Estimated by a model fitted to DFT

When cubic BeTe(110) covered by trigonal HfTe2(0001) is calculated with ML-r2SCAN+rVV10 (remark: this method failed a lab check: work of separation), the interfacial work of separation is 0.19 J m-2.